ML-r²SCAN gives the GdNa$_2$Si$_4$(121) surface (Ima2, No. 46) a surface energy of 0.6 J/m².
ML-r²SCAN+rVV10 with HSE06 band edges gives 1L ZrS$_2$ contacted by NbN(100) (remark: this method failed a lab check) an electron barrier of 0.3 eV.
ML-r²SCAN predicts that MgS$_4$Sc$_2$ thiospinel has an electronic permittivity of 5.7.
ML-HSE06 with spin–orbit coupling gives GaAs/In0.6875Ga0.3125As on InP(001) (remark: this method failed a lab check) an electron barrier from the first layer into the second of -0.3 eV.
ML-HSE predicts that CsCu2NbS4 (Ama2) has an estimated band gap of 2.9 eV.
ML-HSE06 on a learned potential's paths predicts that interstitial Al diffusion in Al$_3$As$_{10}$Ga$_2$In$_5$ (C222, No. 21) (ion charge: 3, path: the easiest) has a migration barrier of 1.2 eV.
ML-r²SCAN with HSE06 band edges predicts that Pd$_3$Sn/ZnS(001) (remark: this method failed a lab check) has an electron barrier of 1.7 eV.
ML-r²SCAN gives the B$_2$Ir$_2$Mg(111) surface (Fddd, No. 70) a work function of 4.4 eV.
ML-r²SCAN gives W4Fe5B6 (P4/mbm) an energy of formation of -0.3 eV per atom.
ML-r²SCAN+rVV10 predicts that amorphous Al45La35Hf12Ti8 oxynitride with 7% N (remark: a learned potential made the glass) has a formation energy of -3.4 eV/atom.
ML-r²SCAN with HSE06's shift predicts that non-crystalline Hf$_{21.9}$Ga$_{17.9}$O$_{39.1}$N$_{21.1}$ (remark: a learned potential made the glass; this method failed a lab check) has an estimated Tauc gap of 3.5 eV.
ML-r²SCAN on a learned potential's paths gives interstitial S diffusion in AgBi$_6$IrS$_{11}$ (P$\bar{1}$, No. 2) (ion charge: 2, path: the easiest) a migration barrier of 0.7 eV.
ML-r²SCAN+U gives BaFeO$_2$ (P3$_1$21, No. 152) a mean electron mass of 0.6 electron masses.
ML-r²SCAN+U predicts that the (10-14) surface of SrNaO3 (R-3c) has an ionization potential of 4.2 eV.
ML-r²SCAN+rVV10 gives the AgHgNaSnTe$_4$(100) surface (I$\bar{4}$, No. 82) a surface energy of 0.3 J/m².
ML-r²SCAN+rVV10 gives RbBr(110)/Si(110), lattice match 2 (remark: this method failed a lab check) a work of separation of 0.4 J/m².
ML-r²SCAN gives titanium containing dissolved potassium at 550 kelvin a free energy of segregation to grain boundaries of -0.5 eV.
ML-r²SCAN+rVV10 with HSE06 band edges predicts that 1L MoS$_2$ contacted by RuAl(110) (remark: this method failed a lab check) has an electron barrier of 0.8 eV.
ML-r²SCAN with HSE06 band edges gives S on the Se site (S$_{\mathrm{Se}}$) in Be$_4$SSe$_3$ (R3m, No. 160) (in the growth regime where the defect forms most readily) (remark: further charges may be stable) a formation energy with Fermi level in mid gap of 0.0 eV.
ML-DD-RSH-CAM predicts that O vacancy in In3FeO6 (R-3) (remark: further charges may be stable) has a transition level above valence band (+1/0) of 3.4 eV.
ML-HSE predicts that Cu$_3$PS$_3$ (R$\bar{3}$, No. 148) has an estimated band gap of 1.9 eV.
ML-r²SCAN gives YRu2Pd2B (P4/mmm) a mean linear thermal expansion at 300 K of 9 ppm/K.
ML-HSE06 with spin–orbit coupling gives the junction between Zn$_{0.875}$Cd$_{0.125}$Se$_{0.0625}$Te$_{0.9375}$ and AlSb on GaSb(001) (remark: this method failed a lab check) an electron barrier from the first layer into the second of 0.1 eV.
ML-r²SCAN with HSE06 band edges predicts that WIr$_3$/c-BN(110) (remark: this method failed a lab check) has an electron barrier of 3.2 eV.
ML-r²SCAN+rVV10 gives CsRb2H3 (P-3m1) a shear modulus of 9 GPa.
ML-r²SCAN gives the La$_3$O$_7$V(121) surface (Pnma, No. 62) an ionization potential of 5.9 eV.
ML-r²SCAN+rVV10 predicts that C$_2$LaSc (I$\bar{4}$, No. 82) has a shear modulus of 44 GPa.
ML-r²SCAN predicts that AuC$_2$Ta$_4$ (P6$_3$/mmc, No. 194) has a resistivity at 300 K of 39 μΩ cm.
ML-HSE predicts that MgSbSn$_2$ (Fm$\bar{3}$m, No. 225) has an estimated band gap of 0.0 eV.
ML-r²SCAN with HSE06's shift gives amorphous Si24In20S56 (remark: a learned potential made the glass; this method failed a lab check) an estimated Tauc gap of 1.9 eV.
ML-HSE06 with spin–orbit coupling gives the junction between In$_{0.3125}$Ga$_{0.6875}$As$_{0.4375}$P$_{0.5625}$ and Zn$_x$Cd$_{1-x}$Se (x = 0.5) on InP(001) (remark: this method failed a lab check) a hole barrier from the first layer into the second of 0.7 eV.
ML-r²SCAN+rVV10 predicts that BL Mn$_3$Te$_4$ (remark: this method failed a lab check) has a work of separation of 0.51 J/m².